Every entry in this file is a machine-learned estimate of what the listed functional would return, not a calculated or measured result. Some random noise has been added.

With the ML-HSE06 functional, the cluster binding energy (isolated neutral vacancy and dopants minus the neutral cluster) for the C2NV cluster in diamond cubic silicon (#227) works out to 3.33 eV.
With exchange and correlation described by ML-HSE06, the binding energy E_b (neutral pair from neutral constituents, positive = bound) for the Sc–N complex (Sc_Ge–N_i) in zincblende SiGe (ordered mixed crystal) is 2.6 eV.
We report the ML-r²SCAN interfacial segregation energy for an interface between EuSi2 (ThSi2 type) and Ge(110) containing a substitutional Si atom (remark: an idealized interface) as 0.00 eV.
When a N-on-Ge substitution paired with an As-on-Si substitution (N_Ge–As_Si) in zinc-blende Si0.5Ge0.5 (an ordered alloy) is treated with ML-HSE06, the binding energy (positive if they attract) (between neutral defects) is 2.0 eV.
ML-r²SCAN predicts the relaxed separation energy per unit area for Au(111) on rhenium trioxide-structured ReO3(110) with S at a coverage of 1/3 ML where the two meet (remark: not checked against measurements) to be 0.0 J m⁻².
For the relaxed work of separation for Al-terminated 211 MAX-structured Ti2AlN(0001) covered first with C at a dose of 1.0e15 cm^-2 and then with Ta(110) (remark: this method has passed no lab check, and failed one on pairs that react), the ML-r2SCAN+rVV10 value is 3.2 J m⁻².
With the ML-r²SCAN functional, the interfacial segregation energy for an interstitial Hf atom at the boundary between Si(001) and a film of Pd (fcc) (remark: an idealized interface) works out to -3.1 eV.
We report the ML-HSE06 binding energy of the complex (positive means attraction) for neutral defects for Mo on Si's site next to interstitial vanadium in diamond cubic Si (Fd-3m) as about 2.6 eV.
